Estimated by a model fitted to DFT

tetragonal Hf3Si2(110) on top of rhombohedral B6As(10-11) | ML-estimated r²SCAN+rVV10 (remark: this method failed a lab check: work of separation) | ideal work of separation (W_sep): 3.5 J/m2
I-42m Cu2HgSiTe4(001) on I-43m Li3NbO4(100) | ML-estimated r²SCAN+rVV10 | ideal work of separation (W_sep): 0.5 J/m2